These calculated values have been blurred a little, so none is exact.

The E$_{b}$ for neutral pair from neutral constituents (positive = bound) for the (Si$_{Al}$ + C$_{N}$) complex in AlN, according to approximate hybrid DFT (HSE06), is about 4.79 eV.
The approximate r2SCAN+rVV10 prediction for the ideal work of separation of CuPd(110) on WO3(−101) (monoclinic tungsten trioxide structure) (remark: this method failed a lab check: a work of adhesion's change between two substrates) is about 0.5 J m-2.
In approximate r2SCAN+rVV10 with HSE06 band edges, the conduction-band offset (WSi$_{2}$N$_{4}$ minus HfSe$_{3}$) associated with a bilayer with WSi$_{2}$N$_{4}$ on top of HfSe$_{3}$ is 1.27 eV.
In the case of diffusion of the N$_{O}$-V$_{O}$ complex in rhombohedral LiTaO$_{3}$ (singly positive), the E$_{m}$ (3D, upper bound) from approximate DFT (r2SCAN) is 2.05 eV.
For diffusion of the Ca$_{Al}$-V$_{Al}$ complex in corundum Al$_{2}$O$_{3}$ (net charge -4) (remark: 2 of the search's elastic bands or relaxations gave no result, which could hide a lower path; The guest and the vacancy have formal charges of one sign, so they may repel, and be kept together only by the definition), the migration energy in the (0 0 1) plane at the approximate DFT (r2SCAN) level of theory is 2.34 eV.
When boron sitting on gallium or indium sites where the In$_{0.25}$Ga$_{0.75}$N layer meets the underlying GaN(0001) (at a coverage of 2.85 × 10¹⁴ atoms cm⁻²) is treated with approximate DFT (r2SCAN), the band offset shift (In$_{0.25}$Ga$_{0.75}$N − GaN) is -0.12 eV.
In this work, the E(-/+) - E$_{VBM}$ for the (H$_{i}$ + V$_{Te}$) complex in ZnTe (remark: the host may rearrange around v_Te–H_i(-1); v_Te–H_i can rearrange into a lower defect) at the approximate hybrid DFT (HSE06) level is 1.28 eV.
Approximate DFT (r2SCAN) binding energy of the solute-vacancy pair (positive when bound) for diffusion of the Si$_{Ta}$-V$_{Ta}$ complex in bcc Ta: about 0.48 eV.
